Machine-learning estimates, not calculations

ML-r2SCAN+rVV10 gives cubic ThN(111) on a hexagonal YGa2(0001) substrate a work of separation of 2.9 J/m^2.
ML-r2SCAN+rVV10 gives Fm-3m Co(110) on I41/amd TbPO4(100) (remark: this method failed a lab check: work of separation) a work of separation of 1.1 J/m^2.
ML-r2SCAN+rVV10 predicts that Pm-3m PdCu3(100) on Cmcm Ca3VN3(100) (remark: this method failed a lab check: work of separation) has a work of separation of 1.3 J/m^2.
ML-r2SCAN+rVV10 gives orthorhombic MoGe2(100) on a hexagonal Zr3Al3C5(0001) substrate a work of separation of 2.4 J/m^2.
ML-r2SCAN+rVV10 gives CrSi2-type TaGe2(0001) on a tetragonal SnO2(101) substrate (remark: this method failed a lab check: work of separation) a work of separation of 2.3 J/m^2.
ML-r2SCAN+rVV10 predicts that cubic Mg2Si(111) on an orthorhombic YCuS2(001) substrate has a work of separation of 0.7 J/m^2.
ML-r2SCAN+rVV10 predicts that tetragonal HfSiS(001) on a face-centered cubic Au(111) substrate has a work of separation of 0.8 J/m^2.
ML-r2SCAN+rVV10 predicts that Pa-3 SrN2O6(100) on I-4 Cu2ZnSnS4(001) has a work of separation of 0.5 J/m^2.
ML-r2SCAN+rVV10 predicts that P-3m1 Co2AlSi2(11-20) on Cmce P(010) (remark: this method failed a lab check: work of separation) has a work of separation of 1.5 J/m^2.
ML-r2SCAN+rVV10 predicts that cubic PmPo(100) on a matlockite-type BaHBr(001) substrate (remark: this method failed a lab check: work of separation) has a work of separation of 0.7 J/m^2.
ML-r2SCAN+rVV10 gives the Ca(001)/anti-CdI2-structured Nb2C(0001) interface (remark: this method has passed no lab check, and failed one on pairs that react) a work of separation of 2.2 J/m^2.
ML-r2SCAN+rVV10 predicts that L12 Ni3Si(100) on a hexagonal Zn(0001) substrate has a work of separation of 3.7 J/m^2.
ML-r2SCAN+rVV10 predicts that Fm-3m NbC(100) on Pnnm CuSe2(010) has a work of separation of 0.9 J/m^2.
ML-r2SCAN+rVV10 predicts that cubic LaRu2(110) on a double perovskite Ca3WO6(010) substrate (remark: this method failed a lab check: work of separation) has a work of separation of 2.2 J/m^2.
ML-r2SCAN+rVV10 predicts that orthorhombic Y4C5(010) on a monoclinic Cu2GeS3(010) substrate (remark: this method failed a lab check: work of separation) has a work of separation of 2.1 J/m^2.
ML-r2SCAN+rVV10 gives rhombohedral CaCN2(11-20) on an orthorhombic FeP2(101) substrate a work of separation of 0.9 J/m^2.
ML-r2SCAN+rVV10 gives tetragonal Hf2Si(001) on a cubic ScAl3(100) substrate a work of separation of 4 J/m^2.
ML-r2SCAN+rVV10 predicts that P-31c Ti6O(0001) on I4/mmm Hf3Te2(001) has a work of separation of 2.2 J/m^2.
ML-r2SCAN+rVV10 gives hexagonal Tc(10-10) on a tetragonal BaWO4(001) substrate (remark: this method failed a lab check: work of separation) a work of separation of 1.1 J/m^2.
ML-r2SCAN+rVV10 gives cubic FeCo(110) on a cubic La(111) substrate a work of separation of 3.4 J/m^2.
ML-r2SCAN+rVV10 gives Fm-3m NdS(100) on Im-3m W(110) a work of separation of 2.1 J/m^2.
ML-r2SCAN+rVV10 predicts that orthorhombic SrSnO3(010) on a tetragonal AlInP2(100) [zincblende (110)] substrate has a work of separation of 2.1 J/m^2.
ML-r2SCAN+rVV10 predicts that bct In(101) on an orthorhombic BiTaO4(010) substrate (remark: this method failed a lab check: work of separation) has a work of separation of 0.7 J/m^2.
ML-r2SCAN+rVV10 gives cubic TaC(100) on a cubic NaF(100) substrate (remark: this method failed a lab check: work of separation) a work of separation of 1.1 J/m^2.
ML-r2SCAN+rVV10 predicts that Nowotny–Juza LiZnP(110) on a cubic SiGe(110) substrate has a work of separation of 2.1 J/m^2.
ML-r2SCAN+rVV10 predicts that Pt(111) on YTaO4(010) (M′-fergusonite structure) (remark: this method failed a lab check: a work of adhesion's change between two substrates) has a work of separation of 0.9 J/m^2.
ML-r2SCAN+rVV10 predicts that cubic Ir3Ge7(110) on an orthorhombic perovskite BaPbO3(121) substrate (remark: this method failed a lab check: work of separation) has a work of separation of 2.3 J/m^2.
ML-r2SCAN+rVV10 gives cubic Mo3Si(100) on a cubic SrO(100) substrate (remark: this method failed a lab check: work of separation) a work of separation of 1.3 J/m^2.
ML-r2SCAN+rVV10 gives Pm-3m BaNbO3(110) on P63/mmc AgAlO2(10-10) (remark: this method failed a lab check: work of separation) a work of separation of 0.9 J/m^2.
ML-r2SCAN+rVV10 gives the AgMg(110)/berlinite-structured AlPO4(10−12) interface (remark: this method failed a lab check: a work of adhesion's change between two substrates) a work of separation of 0.8 J/m^2.
ML-r2SCAN+rVV10 gives Pm-3n Mo3Si(100) on I222 Ag2BaSnS4(001) (remark: this method failed a lab check: work of separation) a work of separation of 2.4 J/m^2.
ML-r2SCAN+rVV10 predicts that face-centered cubic Rh(111) on a tetragonal BaS3(100) substrate (remark: this method failed a lab check: work of separation) has a work of separation of 2.4 J/m^2.